Estimated by a model fitted to DFT

Formula  Symmetry  System  Theory  Result
3C-SiC  F-43m  Be on C's site next to N on C's site  ML-predicted HSE06  neutral binding energy 2.16 eV
beta-Ga2O3  -  vacant Ga site beside Ca substituting for Ga  ML-predicted HSE06  binding energy (positive if they attract) (Fermi level at the conduction band's bottom) -0.66 eV
wurtzite GaN  -  Fe on Ga's site next to interstitial Na  ML-HSE06  equilibrium binding energy at mid-gap 0.07 eV
polar orthorhombic HfO2  -  Re_Hf-W_Hf complex  ML-estimated HSE06  reaction energy gain for Re_Hf(+3) + W_Hf(+2) → Re_Hf–W_Hf(+5) -0.7 eV
fluorite CaF2  -  Sc on Ca's site next to interstitial C  estimated HSE06  binding energy (positive if they attract) (between neutral defects) 3.26 eV
sinoite (Si2N2O)  -  vacancy on the Si site beside W replacing a Si atom  ML-HSE06  charge-neutral pair binding energy 3.74 eV
silicon  -  interstitial Cl in the first coordination shell of a single Al atom replacing Si  surrogate HSE06  binding energy of the 0 complex 1 eV
HfZrO4  Pc  substitutional lutetium on the zirconium sublattice paired with a Sr_Zr substitution, an ordered alloy  ML-HSE06  fixed-charge binding energy for Lu_Zr(0) + Sr_Zr(+1) → Lu_Zr–Sr_Zr(+1) 0.43 eV
diamond  -  Sn on C's site next to interstitial K  surrogate HSE06  E_B (neutral) -0.07 eV
zinc-blende ZnTe  -  La-on-Zn substitution adjacent to a single F atom replacing Te  ML-estimated HSE06  binding energy (positive if they attract) (F_Te(-1) + La_Zn(+1) + e⁻ → F_Te–La_Zn(-1)) 1.29 eV
wurtzite ZnO  -  interstitial potassium beside a Li_Zn substitution  ML-estimated HSE06  binding energy (positive if they attract) (Li_Zn(-1) + K_i(+1) → Li_Zn–K_i(0)) 0.85 eV
quartz-type GeO2  -  N on O's site next to Ti on Ge's site  ML-predicted HSE06  binding energy evaluated at the conduction band's bottom -0.15 eV